A fitted model's guesses for known or invented materials (not calculations).

Within ML-r²SCAN+rVV10, aluminum(001) on top of nickel germanide (011) (remark: this method failed a lab check) is found to have a work of separation of 2.13 J/m².

Within ML-r²SCAN+rVV10, Pt(111) on MoSi2(110) (molybdenum disilicide structure) (remark: this method failed a lab check) is found to have a work of separation of 4.66 J/m².

titanium aluminide (101) on top of tantalum carbide (110) was studied in ML-r²SCAN+rVV10 (remark: this method failed a lab check), where its work of separation equals 4.55 J/m².

Within ML-r²SCAN+rVV10, Pt$_{3}$Sn(111) on top of lanthanum oxyorthosilicate (100) (remark: this method failed a lab check) is found to have a work of separation of 1.08 J/m².

osmium(0001) on top of iridium oxide (110) was studied in ML-r²SCAN+rVV10 (remark: this method failed a lab check), where its work of separation equals 2.78 J/m².

silver(001) on top of TiO2-terminated strontium titanate (001) was studied in ML-r²SCAN+rVV10 (remark: this method failed a lab check), where its work of separation equals 0.90 J/m².

silver(111) on top of molybdenum monocarbide (10$\bar{1}$1) was studied in ML-r²SCAN+rVV10 (remark: this method failed a lab check), where its work of separation equals 2.33 J/m².

Within ML-r²SCAN+rVV10, indium(101) on top of B-terminated vanadium diboride (0001) (remark: this method failed a lab check) is found to have a work of separation of 1.88 J/m².